# A fitted model's guesses

rhombohedral Mo$_2$Cu$_3$Ge (No. 166) was studied in ML-DFT-r2SCAN, where its magnetisation equals 0.053 T. Within ML-r²SCAN+U, cubic BiNi$_4$Ag$_3$O$_{12}$ (No. 204) is found to have a magnetisation of 0.253 T. Within ML-DFT-r2SCAN, trigonal RbGdW$_2$O$_8$ (No. 164) is found to have a magnetisation of 0.305 T. Within ML-DFT-r2SCAN, hexagonal MgNiAs (No. 189) is found to have a magnetisation of 0.025 T. Within ML-r²SCAN+U, tetragonal V$_7$RhMo$_{16}$O$_{32}$ (No. 121) is found to have a magnetisation of 0.005 T. Within ML-DFT-r2SCAN, rhombohedral Sc$_4$NiPd$_2$Ag (No. 166) is found to have a magnetisation of 0.036 T. Within ML-r²SCAN+U, Rb2NiPd2O6 (C2/m) is found to have a magnetisation of 0.017 T. Na4Ni3O8 (C2/m) was studied in ML-r²SCAN+U+rVV10, where its magnetisation equals 0.009 T. cubic Mn$_2$HfO$_7$ (No. 205) was studied in ML-r²SCAN+rVV10, where its magnetisation equals 0.020 T. Within ML-DFT-r2SCAN, Ca2Co3RuGa3Ge (Pmm2) is found to have a magnetisation of 0.002 T. Within ML-DFT-r2SCAN, monoclinic Sc$_3$Mg$_2$MnS$_8$ (No. 8) is found to have a magnetisation of 0.160 T. Within ML-DFT-HSE06, orthorhombic NiCoPtO$_4$ (No. 62) is found to have a magnetisation of 0.000 T. orthorhombic Co$_2$B$_3$ (No. 63) was studied in ML-DFT-r2SCAN, where its magnetisation equals 0.008 T. orthorhombic AgCuCaF$_6$ (No. 71) was studied in ML-r²SCAN+U, where its magnetisation equals 0.009 T. Within ML-DFT-r2SCAN, Ca2Co2AsRh (P-6m2) is found to have a magnetisation of 0.008 T. Within ML-DFT-r2SCAN, trigonal Ru$_6$Si (No. 164) is found to have a magnetisation of 0.024 T.